Properties predicted by machine learning for real and hypothetical materials (not simulated directly):

* MgY contact on N-terminated diamond (100): ML-DFT-r2SCAN interface energy 0.63 J/m²